At the ML-HSE06 + spin-orbit coupling level, Al0.625Ga0.375As0.5Sb0.5/In0.1875Al0.8125As on Al0.875Ga0.125Sb(110) (remark: this method failed a lab check) shows a conduction-band offset (In₀.₁₈₇₅Al₀.₈₁₂₅As minus Al₀.₆₂₅Ga₀.₃₇₅As₀.₅Sb₀.₅) of -0.20 eV. At the ML-r²SCAN level, YSc2AlSi5 (Cm) shows a ρ(300 K) of 29.7 micro-ohm cm. According to ML-r2SCAN+rVV10 with HSE06 band edges, SiSe₂(110) with a Co₂MnSi(111) overlayer, lattice match 4 (remark: this method failed a lab check) has a Φ_Bn of 0.67 eV. At the ML-HSE06 level, Sr12Ni2Ir2O19 (Pmma) shows an ion-clamped dielectric constant of 4.35. At the ML-r²SCAN level, dilithium hydroxide chloride (Pnma) shows a shear modulus G of 9.4 GPa. At the ML-r2SCAN with HSE06's shift level, amorphous SiO₂–Bi₂O₃ (83.7 mol% SiO₂, 16.3 mol% Bi₂O₃) (remark: a learned potential made the glass; this method failed a lab check) shows a predicted E_g (Tauc) of 4.60 eV. At the ML-LDA level, NaZrTi₆N₈ (Fm3̄m) shows a shear modulus G of 196 GPa. According to ML-r2SCAN+rVV10, the ZrSiS/single-layer PtSe₂ junction has an ideal work of separation (unrelaxed) of 0.30 J/m².